Surrogate-model predictions

cubic Co<sub>2</sub>FeAl (110) grown on cubic InP (110) / ML-predicted r²SCAN+rVV10 (remark: this method failed a lab check: work of separation) / separation work 2.46 J/m²
cubic V<sub>3</sub>Si (110) grown on cubic IrP<sub>3</sub> (110) / ML-predicted r²SCAN+rVV10 (remark: this method failed a lab check: work of separation) / separation work 4.77 J/m²
tetragonal NbAs (101) grown on cubic ThO<sub>2</sub> (111) / ML-predicted r²SCAN+rVV10 (remark: this method failed a lab check: work of separation) / separation work 1 J/m²
trigonal NiTe<sub>2</sub> (0001) grown on hexagonal Cr<sub>2</sub>AlC (0001) / ML-predicted r²SCAN+rVV10 / separation work 2.67 J/m²
rhombohedral CrI<sub>3</sub> (0001) grown on trigonal ZrSe<sub>2</sub> (0001) / ML-predicted r²SCAN+rVV10 / separation work 0.29 J/m²
rhombohedral As (0001) grown on cubic K<sub>2</sub>S (111) / ML-predicted r²SCAN+rVV10 (remark: this method failed a lab check: work of separation) / separation work 0.27 J/m²
orthorhombic YSi (001) grown on tetragonal MgSiAs<sub>2</sub> (110) / ML-predicted r²SCAN+rVV10 (remark: this method failed a lab check: work of separation) / separation work 1.49 J/m²
Im-3m V(111) on P4/mmm FePt(100) / ML-predicted r²SCAN+rVV10 / separation work 6.11 J/m²
P63/mmc WSe2(0001) on P63/mmc AgCoO2(0001) / ML-predicted r²SCAN+rVV10 / separation work 0.93 J/m²
CoAl (110) coating on TaSi<sub>2</sub> (11−21) / ML-predicted r²SCAN+rVV10 (remark: this method has passed no lab check, and failed one on pairs that react) / ideal work of separation (W<sub>sep</sub>) 3.58 J/m²
hexagonal Ti<sub>2</sub>AlN (0001) grown on hexagonal Hf<sub>5</sub>Al<sub>3</sub>N (0001) / ML-predicted r²SCAN+rVV10 / separation work 4.29 J/m²
orthorhombic Ni<sub>3</sub>B (010) grown on tetragonal AgGaS<sub>2</sub> (101) / ML-predicted r²SCAN+rVV10 (remark: this method failed a lab check: work of separation) / separation work 2.52 J/m²